Estimated by a model fitted to DFT

Q: What does ML-estimated HSE06 give for the (N_S + Fe_i) complex in 2H-WS2?
A: The complex binding energy for E_F at midgap (> 0 is attractive) is 1.18 eV.

Task: estimate the ML-HSE06 result for the (B_In + F_O) complex in bixbyite In2O3.
Answer: complex binding energy for B_In⁰ + F_O⁺¹ ⇌ (B_In-F_O)⁺¹ (> 0 is attractive) 0.62 eV

Q: What does ML-HSE06 give for P substituting for Hf paired with vanadium in an interstitial position in monoclinic HfO2 (P21/c)?
A: The complex binding energy for P_Hf⁻³ + vanadium_i⁰ ⇌ (P_Hf-vanadium_i)⁻³ (> 0 is attractive) is 2.21 eV.

Task: estimate the ML-predicted HSE06 result for the (Al_In + F_P) complex in zinc-blende InP (F-43m).
Answer: complex binding energy for Al_In⁰ + F_P⁺² ⇌ (Al_In-F_P)⁺² (> 0 is attractive) 0.27 eV

Task: estimate the ML-predicted HSE06 result for C on Si's site next to Ga on C's site in 4H-SiC (P63mc).
Answer: complex binding energy for neutral defects (> 0 is attractive) 1.89 eV

Q: What does surrogate HSE06 give for Ca on Ge's site next to W on Ge's site in rutile GeO2 (P42/mnm)?
A: The complex binding energy for Ca_Ge⁻¹ + W_Ge⁺² ⇌ (Ca_Ge-W_Ge)⁺¹ (> 0 is attractive) is 1.44 eV.

Task: estimate the surrogate HSE06 result for the (Cd_Hf + In_Hf) complex in ordered Hf0.5Zr0.5O2 (Pc) (alloy in an ordered configuration).
Answer: complex binding energy for E_F at the CBM (> 0 is attractive) -0.26 eV

Q: What does surrogate HSE06 give for Se on O's site next to a vacancy of N in Si2N2O (Cmc21)?
A: The complex binding energy for Se_O⁺² + V_N⁺¹ ⇌ (Se_O-V_N)⁺³ (> 0 is attractive) is 0.4 eV.